Estimates, from a fitted model

# ML-estimated fundamental gap [eV]; ML-estimated total thermal conductivity [W/(m K)]; ML-estimated static dielectric constant; ML-estimated volume per atom [Å³]
Tm2Hg0.5Cd0.5S4 (Fd-3m), 2.05 1.76 14.1 24.1
Yb2Co(SeO)2, 1.45 2.33 16.8 17.20
BH13C6Cl2 (P212121), 5.97 2.01 3.80 10.37
Sb2Se2O7, 3.81 3.74 10.3 14.66
KNa3Nd3P3S14, 3.09 1.07 11.4 23.9
Sr3NdMn2O8, 1.75 2.09 21.2 13.10
PbBi0.2Sb1.8Te4, 0.23 0.88 248 32.2
orthorhombic EuNaSe3Sm (Pnma), 1.94 1.41 12.5 27.6
InGeAsS, 1.09 4.67 14.5 23.7
Li5SeNO4, 5.20 1.97 6.8 10.68
BN0.9S0.1, 5.19 39.3 6.0 9.62
Y2NiPbO6, 2.03 2.34 16.7 12.28
Ba2CuSO6, 2.82 2.15 10.4 14.55
Bi1.25Sb0.75Te0.55Se2.45, 0.26 0.74 150 28.8
GaP0.12Sb0.88, 0.76 8.5 15.6 27.3
tetragonal CsAg5S3 (P42/mnm), 1.22 0.231 13.7 23.0